ML estimates for possibly hypothetical materials (not first-principles results):

In$_{0.25}$Ga$_{0.75}$As$_{0.4375}$P$_{0.5625}$/In$_{0.6875}$Ga$_{0.3125}$As$_{0.5}$P$_{0.5}$ heterojunction (substrate: GaAs(001)) | ML-HSE06 + spin-orbit coupling | estimated band gap of In$_{0.25}$Ga$_{0.75}$As$_{0.4375}$P$_{0.5625}$ 1.59 eV
trigonal rubidium hexafluoroplatinate(IV) (Rb$_2$PtF$_6$) (P321) | ML-r2SCAN meta-GGA | modulus of hydrostatic compression 26 GPa
rhombohedral NiZnY$_2$O$_6$ (R-3) | ML-r²SCAN+U | estimated lowest direct bandgap 1.63 eV
Cr2AgIrRh6S6 (P4/mmm) | ML-r2SCAN meta-GGA | E 148 GPa
monoclinic SnPd$_2$Sr$_8$ (C2/m) | ML-r2SCAN meta-GGA | DOS at E$_F$ 0.578 per eV per atom
monoclinic W$_3$AgVN$_6$O$_{24}$ (P2$_1$/m) | ML-r²SCAN shifted to the HSE06 gap | photon energy hν at the 10 per micron onset of direct absorption 3.85 eV
orthorhombic barium tantalum oxynitride (BaTaO$_2$N) (Pmc2$_1$) | ML-r2SCAN meta-GGA | average ħω_LO 69.4 meV
rhombohedral AlGeS (R-3m) | ML-r²SCAN+rVV10 shifted to the HSE06 gap | n$_{⊥c}$ (λ = 589 nm) 3.00